Learned estimates of DFT results for known or invented materials:

ML-DFT (r2SCAN) predicts that Ta-Al-Mg-O-N glass (cation ratio Ta:Al:Mg = 43:29:28, N/(N+O) = 0.5) (remark: a learned potential made the glass) has a static dielectric constant of 17. ML-DFT (r2SCAN) gives MgSiAs2(113) surface in P-42c, tetragonal (from the bulk band edges) an ionization energy of 5.2 eV. ML-r²SCAN with HSE06's shift predicts that amorphous Hf70Lu30 oxide (remark: a learned potential made the glass; this method failed a lab check) has a predicted optical band gap E_g from the Tauc plot of 5.5 eV. ML-DFT (r2SCAN) gives ordered ScZn1.5Mg1.5 in P6322, hexagonal a predicted E_gap of 0.0 eV. ML-r²SCAN+rVV10 with HSE06 band edges gives a cubic BaTe (100)/rhombohedral ScAlCO (01-12) junction a VBO (film − the substrate) of -1.3 eV. ML-DFT (r2SCAN) predicts that Pt5Ga3 deposited on BeTe (110) has a specific interface energy γ_i of 0.8 J m⁻². ML-BEEF-vdW, on RPBE's structures gives Ni2AlGe2(0001) surface in P-3m1, trigonal an adsorption energy ΔE_H calculated with the BEEF-vdW functional of 0.1 eV. ML-hybrid DFT (HSE06) predicts that SrCa2S3(001) surface in I41/a, tetragonal (from the bulk band edges) has an ionization energy of 5.3 eV.